Estimated by a model fitted to DFT

crystal, system, theory, remark, result
AlN, "Mo on interstitial sites, q = 0, wurtzite", estimated r2SCAN, -, activation energy for migration 2.24 eV
α-quartz SiO2, Sb on Si's site next to interstitial O, surrogate HSE06, shallow levels aren't counted, (0/-1) level measured from the valence band maximum 2.82 eV